{"formula": "ErH2–InAlAs2(110) interface", "xc": "ML-r²SCAN with HSE06 band edges", "remark": "this method failed a lab check; 4f levels left out", "electron Schottky barrier [eV]": 0.3}
{"formula": "Ta5Si3–ZnO(000-1) interface", "xc": "ML-r²SCAN with HSE06 band edges", "remark": "this method failed a lab check", "electron Schottky barrier [eV]": 0.0}
{"formula": "W2B–Si(111) interface", "xc": "ML-r²SCAN with HSE06 band edges", "remark": "this method failed a lab check", "electron Schottky barrier [eV]": 0.5}
{"formula": "CuS2–AlGaN2(0001) interface", "xc": "ML-r²SCAN with HSE06 band edges", "remark": "this method failed a lab check", "electron Schottky barrier [eV]": 1.4}
{"formula": "HfNi2Si2–Si(100) interface, with interfacial As", "xc": "ML-r²SCAN with HSE06 band edges", "remark": "this method failed a lab check", "electron Schottky barrier [eV]": 0.4}
{"formula": "Re3B–AlGaN2(10-10) interface", "xc": "ML-r²SCAN with HSE06 band edges", "remark": "this method failed a lab check", "electron Schottky barrier [eV]": 1.7}
{"formula": "Be5Au–Si(100) interface, with interfacial W", "xc": "ML-r²SCAN with HSE06 band edges", "remark": "this method failed a lab check", "electron Schottky barrier [eV]": 0.5}
{"formula": "VZn3–AlN(0001) interface", "xc": "ML-r²SCAN with HSE06 band edges", "remark": "this method failed a lab check", "electron Schottky barrier [eV]": 2.5}
{"formula": "YAg–ZnO(0001) interface", "xc": "ML-r²SCAN with HSE06 band edges", "remark": "this method failed a lab check", "electron Schottky barrier [eV]": -0.3}
{"formula": "Zn–H-terminated diamond(100) interface", "xc": "ML-r²SCAN with HSE06 band edges", "remark": "this method failed a lab check", "electron Schottky barrier [eV]": 4.9}
{"formula": "ScGa2 on CdTe(110)", "xc": "ML-r²SCAN with HSE06 band edges", "remark": "this method failed a lab check", "electron Schottky barrier [eV]": 0.0}
{"formula": "IrGa–α-Ga2O3(0001) interface", "xc": "ML-r²SCAN with HSE06 band edges", "remark": "this method failed a lab check", "electron Schottky barrier [eV]": 1.0}
{"formula": "CuTe–GaN(10-10) interface", "xc": "ML-r²SCAN with HSE06 band edges", "remark": "this method failed a lab check", "electron Schottky barrier [eV]": 1.3}
{"formula": "Ni2B–diamond(111) interface", "xc": "ML-r²SCAN with HSE06 band edges", "remark": "this method failed a lab check", "electron Schottky barrier [eV]": 4.4}
{"formula": "Hf5Ge3–Ga2AsP(001) interface", "xc": "ML-r²SCAN with HSE06 band edges", "remark": "this method failed a lab check", "electron Schottky barrier [eV]": 1.0}
{"formula": "ReO3 on Ge(110)", "xc": "ML-r²SCAN with HSE06 band edges", "remark": "this method failed a lab check", "electron Schottky barrier [eV]": 0.5}
{"formula": "WB2–6H-SiC(0001) interface", "xc": "ML-r²SCAN with HSE06 band edges", "remark": "this method failed a lab check", "electron Schottky barrier [eV]": 0.7}
{"formula": "LaRh3–GaP(110) interface", "xc": "ML-r²SCAN with HSE06 band edges", "remark": "this method failed a lab check", "electron Schottky barrier [eV]": 1.3}
{"formula": "MoPt2Si3 on InGaAs2(001)", "xc": "ML-r²SCAN with HSE06 band edges", "remark": "this method failed a lab check", "electron Schottky barrier [eV]": 0.0}
{"formula": "Zr3Ga2 on AlAs(001)", "xc": "ML-r²SCAN with HSE06 band edges", "remark": "this method failed a lab check", "electron Schottky barrier [eV]": 0.7}
{"formula": "IrSn2 on 3C-SiC(001)", "xc": "ML-r²SCAN with HSE06 band edges", "remark": "this method failed a lab check", "electron Schottky barrier [eV]": 0.7}
{"formula": "LaRu2 on ZnO(0001)", "xc": "ML-r²SCAN with HSE06 band edges", "remark": "this method failed a lab check", "electron Schottky barrier [eV]": -0.4}
{"formula": "La4Rh3–SiGe(100) interface", "xc": "ML-r²SCAN with HSE06 band edges", "remark": "this method failed a lab check", "electron Schottky barrier [eV]": 0.4}
{"formula": "Hf4CuSi4–AlGaAs2(001) interface", "xc": "ML-r²SCAN with HSE06 band edges", "remark": "this method failed a lab check", "electron Schottky barrier [eV]": 0.8}